# Values estimated by a neural network for real and hypothetical materials

When W4MnSi2 (P4122) is calculated with ML-DFT (r2SCAN), the formation energy is -0.10 eV/atom.
When amorphous Si43La36Al21 oxynitride with 21% N is calculated with ML-r²SCAN+rVV10 (remark: a learned potential made the glass), the formation energy is -2.92 eV/atom.
When a Fd3̄m Bi₂Ir₂O₇(111)/Pm3̄m BaSnO₃(110) stack, fit 3 is calculated with ML-r²SCAN+rVV10 (remark: this method failed a lab check), the work of separation is 1.75 J/m².
We ran ML-r²SCAN+rVV10 with HSE06 band edges on single-layer SnS₂ on a Zn(0001) electrode (remark: this method failed a lab check) and found that its electron barrier is 0.16 eV.